ML-HSE06 with spin–orbit coupling gives In0.8125Al0.1875As/GaAs0.1875Sb0.8125, (001) orientation, at the in-plane lattice constant of In0.8125Al0.1875As (remark: this method failed a lab check) a hole barrier from the first layer into the second of -0.6 eV. ML-HSE06 with spin–orbit coupling gives In0.4375Al0.5625As0.25Sb0.75/In0.625Ga0.375As, (001) orientation, at the in-plane lattice constant of InAs (remark: this method failed a lab check) a hole barrier from the first layer into the second of 0.2 eV. ML-HSE06 with spin–orbit coupling predicts that In0.4375Al0.5625As/In0.6875Al0.125Ga0.1875P, (001) orientation, at the in-plane lattice constant of AlAs0.9375Sb0.0625 (remark: this method failed a lab check) has a hole barrier from the first layer into the second of 0.3 eV. ML-HSE06 with spin–orbit coupling gives In0.1875Al0.8125As0.5625Sb0.4375/In0.3125Al0.375Ga0.3125As0.6875Sb0.3125, (001) orientation, at the in-plane lattice constant of GaAs (remark: this method failed a lab check) a hole barrier from the first layer into the second of -0.1 eV.